| Formula | Symmetry | System | Theory | Remark | Result |
|---|---|---|---|---|---|
| VTlS$_4$ | Amm2 | point defect Va$_{S}$ | ML-HSE06 | further charges may be stable | transition level below conduction band (0/-1) 0.48 eV |
| SrEr$_2$Te$_4$ | Pnma | - | ML-r²SCAN+rVV10 shifted to the HSE06 gap | - | onset of direct absorption at 10 per μm 2.82 eV |
| SrMn$_2$Ni$_9$ | P4/mmm | - | ML-r2SCAN | - | interband ε2 (3 eV) 13.6 |
| Mn$_2$Pd$_3$Si$_2$ | Cm | - | ML-r2SCAN | - | elastic constant (C12) 118 GPa |
| LaMg$_2$Al$_3$MoO$_{11}$ | P$\bar{1}$ | - | ML-r2SCAN | - | estimated least direct gap slope with log volume -0.09 eV |
| Sc$_5$SbS$_4$ | Immm | - | ML-r2SCAN | - | resistivity times mean free path along worst axis 18.8 ×10⁻¹⁶ Ω m² |
| CuGaO$_2$ | R$\bar{3}$m | point defect H$_{i}$, in the growth that favours it most | ML-r²SCAN with HSE06 band edges | further charges may be stable | formation energy with Fermi level at valence band top (charge -1) 3.77 eV |
| TlCl$_3$ | R$\bar{3}$ | - | ML-r²SCAN+U+rVV10 | - | hole mass (in the ab plane) 4.5 m_e |
| Fm-3m CaSe(100) on Fm-3m MgO(100) | - | - | ML-r²SCAN+rVV10 with HSE06 band edges | - | conduction offset (film less substrate) -2.12 eV |
| Cs3SbTe4 | I-43m | - | ML-r²SCAN+rVV10 | - | formation energy with spin-orbit coupling -0.88 eV/atom |
| PdMn$_2$Ga$_3$ | Pmc2$_1$ | - | ML-r2SCAN | - | resistivity times mean free path along worst axis 34.7 ×10⁻¹⁶ Ω m² |
| Al$_3$CoPtRh | P2/m | - | ML-r2SCAN | - | states at Fermi level with spin-orbit coupling 0.266 per eV per atom |
| LaCeZnGa | P$\bar{3}$1c | - | ML-r2SCAN | - | hydrostatic bulk modulus 51 GPa |
| Mn6V6Zn3Ru2 | P4/mmm | - | ML-r2SCAN | - | wavelength (dip in reflectance) 502 nm |
| NbNi$_{12}$Sb$_3$ | Pmm2 | - | ML-r2SCAN | - | interband ε2 (5 eV) 8.24 |
| HfCo$_2$Ni$_6$Pt$_{19}$Zn$_6$Au$_2$ | P$\bar{3}$m1 | - | ML-r2SCAN | - | cohesive energy 5.00 eV/atom |
| Al$_2$VBr$_8$ | C2/c | - | ML-r²SCAN+U+rVV10 | - | vibrational free energy (200 K) -4.6 meV/atom |
| KSrMnI5 | C2/c | - | ML-r²SCAN+U+rVV10 shifted to the HSE06 gap | - | direct absorption at 589 nm 0.0 per μm |
| KAg$_5$F$_6$ | C2/m | - | ML-r²SCAN shifted to the HSE06 gap | - | efficiency of an ideal solar cell 0.5 μm thick by direct absorption 9.2 % |
| NaNbO3 | Pnma | - | ML-r²SCAN shifted to the HSE06 gap | - | direct absorption at 589 nm 0.0 per μm |
| Sc$_5$ZrAu$_6$ | Cmcm | - | ML-r2SCAN | - | rms Fermi velocity 4.60 ×10⁵ m/s |
| Sc6V4Pd2O19 | R-3 | - | ML-HSE06 | - | largest atomic moment 1.28 μB |
| Mg$_4$Sc$_8$Ga$_9$Cu$_{16}$Ru$_3$ | P4mm | - | ML-r2SCAN | - | elastic constant (C11) 180 GPa |
| CoCaLa2Pt | P4/mmm | - | ML-r2SCAN | - | sunlight absorbed by an opaque piece 43.1 % |